Machine-learning estimates, not calculations

## zircon-type hafnium(IV) silicate, vacancy–W defect pair (V_{O}–W_{Hf})
ML-estimated HSE06 hybrid DFT results
remark: shallow levels aren't counted
(2-/-) defect level above the top of the valence band: 5.7 eV

## ZB indium monophosphide, Y–N defect pair (Y_{In}–N_{P})
ML-estimated HSE06 hybrid DFT results
binding energy (neutral defects, > 0 is attractive): 0.39 eV

## w-aluminium nitride, Mn–As defect pair (Mn_{i}–As_{N})
ML-estimated HSE06 hybrid DFT results
remark: shallow levels aren't counted
(2+/3+) defect level above the top of the valence band: 1.03 eV

## monoclinic ZrO2 (space group P21/c), Ba on Zr's site next to interstitial Cl
ML-estimated HSE06 hybrid DFT results
remark: shallow levels aren't counted
(3-/2-) defect level above the top of the valence band: 3.94 eV

## zinc-blende gallium monoarsenide, Cd diffusing interstitially, +2 charge state
ML-r2SCAN meta-GGA results
migration barrier: 0.59 eV

## β-trisilicon tetranitride, As diffusing interstitially, neutral
surrogate r2SCAN meta-GGA results
migration barrier: 0.27 eV

## wurtzite GaN (space group P63mc), O on N's site next to interstitial K
ML-predicted HSE06 hybrid DFT results
binding energy (O_{N}⁺ + K_{i}⁺ → (O_{N}-K_{i})²⁺, > 0 is attractive): -0.48 eV

## indium gallium zinc oxide (InGaZnO4) (space group P2/m, monoclinic), Mg–I defect pair (Mg_{Ga}–I_{O}), alloy with ordered site occupancy
ML-HSE06 hybrid DFT results
binding energy (I_{O}²⁺ + Mg_{Ga}⁰ → (I_{O}-Mg_{Ga})²⁺, > 0 is attractive): 1.58 eV